Surrogate-model predictions

Crystal; Method; Remark; Work of separation [J/m²]
interface between Pb(001) and Ta₂O₅(111); ML-r²SCAN+rVV10; this method failed a lab check: a work of adhesion's change between two substrates; 0.4
Pt₂Si(101) grown on TiSi₂(001) [Fddd]; ML-r²SCAN+rVV10; -; 3.33